InPt4Bi (space group F-43m) by ML-r2SCAN meta-GGA -> Debye characteristic temperature from the first moment of the phonon spectrum 186 K
TmTe (space group Fm-3m) by ML-r2SCAN+rVV10 -> formation energy per atom including spin-orbit coupling -1.36 eV atom⁻¹
PtMgP2 (space group P-3m1) by ML-r2SCAN meta-GGA -> absorptive part ε2 of the complex permittivity for 633 nm light 11.4
Sr6CuBi2 (space group P-62m) by ML-r2SCAN meta-GGA -> λ at the reflectance dip 511 nm